Approximate values: calculated results with some random noise added.

Entry for strontium in copper at 700 K: approximate r2SCAN meta-GGA intergranular segregation free energy = about -1.9 eV.
The intergranular segregation free energy for vanadium in tungsten at 850 K, according to approximate r2SCAN meta-GGA, is -0.05 eV.
Within the approximate r2SCAN meta-GGA approximation, the intergranular segregation free energy for lead in aluminum at 800 K takes the value about -0.77 eV.
With exchange and correlation described by approximate r2SCAN meta-GGA, the intergranular segregation free energy for Pb in Ta at 700 K is about -0.37 eV.
Approximate r2SCAN meta-GGA intergranular segregation free energy for iodine in tantalum at 650 K: about -1.6 eV.
For nitrogen in platinum at 800 K, we find the approximate r2SCAN meta-GGA intergranular segregation free energy to be 0.0 eV.
The approximate r2SCAN meta-GGA value of the intergranular segregation free energy for chlorine in platinum at 450 K is about -1.02 eV.
Entry for beryllium in aluminum at 700 K: approximate r2SCAN meta-GGA intergranular segregation free energy = about -0.16 eV.
For a system consisting of sodium in iridium at 700 K, the approximate r2SCAN meta-GGA intergranular segregation free energy is about -0.65 eV.
With approximate r2SCAN meta-GGA, the intergranular segregation free energy for Cd-doped hcp-Co at 400 K is about -0.49 eV.
Our approximate r2SCAN meta-GGA estimate of the intergranular segregation free energy for copper in titanium at 450 K is -0.48 eV.
